Crystal, Space group, System, Method, Result
MgPb(BO3)2, R-3, temperature: 300 K, ML-r2SCAN+U, lattice contribution to thermal conductivity in the isotopically pure limit 10.5 W m-1 K-1
Be6Al3Cu3B4Te8, C2/c, temperature: 300 K, ML-DFT-r2SCAN, lattice contribution to thermal conductivity in the isotopically pure limit 5.2 W m-1 K-1
AlZn4Ag2BS8, P1, at 300 K, ML-DFT-r2SCAN, lattice contribution to thermal conductivity in the isotopically pure limit 2.61 W m-1 K-1
Mg6Se5O, C2/m, -, ML-r2SCAN+rVV10, mean κ_lat at 300 K with no phonon–isotope scattering (r2SCAN phonon BTE) 3.8 W m-1 K-1
Al2ZnFe2Se6S, R3m, temperature: 300 K, ML-DFT-r2SCAN, lattice contribution to thermal conductivity in the isotopically pure limit 6.9 W m-1 K-1
rock-salt sodium hydride, -, -, ML-DFT-r2SCAN, mean κ_lat at 300 K with no phonon–isotope scattering (r2SCAN phonon BTE) 15.1 W m-1 K-1
MgBeSi2P4, I-4, temperature: 300 K, ML-DFT-r2SCAN, lattice contribution to thermal conductivity in the isotopically pure limit 37 W m-1 K-1
CaTeO4 (calcium tellurate), P21/c, temperature: 300, ML-DFT-r2SCAN, mean κ_lat at 300 K with no phonon–isotope scattering (r2SCAN phonon BTE) 5.8 W m-1 K-1
ordered Mg0.5Cd0.5SiAs2, I-4, -, ML-DFT-r2SCAN, mean κ_lat at 300 K with no phonon–isotope scattering (r2SCAN phonon BTE) 10.3 W m-1 K-1
BiGaS3, Pcca, -, ML-r2SCAN+rVV10, mean κ_lat at 300 K with no phonon–isotope scattering (r2SCAN phonon BTE) 1.91 W m-1 K-1
Ca2RhOsO6 (calcium rhodium osmium oxide), P21, temperature: 300, ML-DFT-r2SCAN, mean κ_lat at 300 K with no phonon–isotope scattering (r2SCAN phonon BTE) 6.9 W m-1 K-1
RbHgAgS2 (rubidium mercury silver sulfide), Cmme, -, ML-DFT-r2SCAN, mean κ_lat at 300 K with no phonon–isotope scattering (r2SCAN phonon BTE) 0.51 W m-1 K-1
LiInSe2 (LISe), R3, -, ML-r2SCAN+rVV10, mean κ_lat at 300 K with no phonon–isotope scattering (r2SCAN phonon BTE) 4.5 W m-1 K-1
Be2BiTaN4 (beryllium bismuth tantalum nitride), Pmn21, temperature: 300 K, ML-DFT-r2SCAN, lattice contribution to thermal conductivity in the isotopically pure limit 6.5 W m-1 K-1
RaYAsO5, P21/m, -, ML-DFT-r2SCAN, mean κ_lat at 300 K with no phonon–isotope scattering (r2SCAN phonon BTE) 2.09 W m-1 K-1
ordered Ba3Zr2Te1.75S5.25, R-3c, temperature: 300 K, ML-r2SCAN+rVV10, lattice contribution to thermal conductivity in the isotopically pure limit 1.09 W m-1 K-1
LuSbO4, P-1, -, ML-DFT-r2SCAN, mean κ_lat at 300 K with no phonon–isotope scattering (r2SCAN phonon BTE) 5.2 W m-1 K-1
InCl3 (indium(III) chloride), R-3, temperature: 300 K, ML-r2SCAN+rVV10, lattice contribution to thermal conductivity in the isotopically pure limit 2.27 W m-1 K-1
Ag8SiS6, Pmn21, temperature: 300 K, ML-r2SCAN+rVV10, lattice contribution to thermal conductivity in the isotopically pure limit 0.300 W m-1 K-1
ordered BaW0.5Mo0.5O4, I-4, temperature: 300 K, ML-DFT-r2SCAN, lattice contribution to thermal conductivity in the isotopically pure limit 2.31 W m-1 K-1
Ca2HfS4 (calcium hafnium sulfide), Pbam, temperature: 300 K, ML-r2SCAN+rVV10, lattice contribution to thermal conductivity in the isotopically pure limit 3.10 W m-1 K-1
MgFe3Cr8O16 (magnesium iron chromium oxide), P-4m2, temperature: 300 K, ML-DFT-r2SCAN, lattice contribution to thermal conductivity in the isotopically pure limit 19.3 W m-1 K-1
C3N4, P31c, temperature: 300, ML-DFT-r2SCAN, mean κ_lat at 300 K with no phonon–isotope scattering (r2SCAN phonon BTE) 34 W m-1 K-1
Sr2CaAs2 (strontium calcium arsenide), Ibam, -, ML-r2SCAN+rVV10, mean κ_lat at 300 K with no phonon–isotope scattering (r2SCAN phonon BTE) 1.53 W m-1 K-1